Estimates for ideal, clean interfaces

Crystal & Method & Remark & Work of separation [J/m²] \\
\hline
HgCdTe$_{2}$(112) (P$\bar{4}$m2) [zincblende (110)]/CeO$_{2}$(111) (Fm$\bar{3}$m) interface & ML-r²SCAN+rVV10 & - & 0.33 \\
Fm-3m Au(110) on P63/mmc Ti(0001) & ML-r²SCAN+rVV10 & - & 4.12 \\
SiO$_{2}$(10$\bar{1}$0) (P3$_{2}$21)/Ba$_{2}$PbO$_{4}$(110) (I4/mmm) interface & ML-r²SCAN+rVV10 & - & 3.2 \\
Ta$_{2}$C(10$\bar{1}$0) (P$\bar{3}$m1)/Ni$_{3}$Sn$_{4}$(001) (C2/m) interface & ML-r²SCAN+rVV10 & - & 3.73 \\
ZrNi$_{3}$(0001) (P6$_{3}$/mmc)/YPt$_{2}$(111) (Fd$\bar{3}$m) interface & ML-r²SCAN+rVV10 & - & 4.14 \\
Co$_{2}$Al$_{9}$(001) (P2$_{1}$/c)/Ti$_{2}$AlN(0001) (P6$_{3}$/mmc) interface & ML-r²SCAN+rVV10 & - & 4.22 \\
K(111) (Im$\bar{3}$m)/Na$_{2}$Te(111) (Fm$\bar{3}$m) interface & ML-r²SCAN+rVV10 & this method failed a lab check: work of separation & 0.27 \\
Pt$_{3}$Sn(111) on ZrN(001) (rock salt structure) & ML-r²SCAN+rVV10 & this method has passed no lab check, and failed one on pairs that react & 2.88 \\
Cd(0001) on LiGaO$_{2}$(100) (β-NaFeO2 structure) & ML-r²SCAN+rVV10 & this method failed a lab check: a work of adhesion's change between two substrates & 1.12 \\
ScSb(100) (Fm$\bar{3}$m)/IrSi(011) (Pnma) interface & ML-r²SCAN+rVV10 & - & 1.65 \\
Bi$_{4}$Se$_{3}$(0001) (R$\bar{3}$m)/Cr$_{5}$B$_{3}$(112) (I4/mcm) interface & ML-r²SCAN+rVV10 & - & 2.94 \\
MnO$_{2}$(100) (P4$_{2}$/mnm)/BaSiO$_{3}$(001) (P2$_{1}$2$_{1}$2$_{1}$) interface & ML-r²SCAN+rVV10 & - & 0.94 \\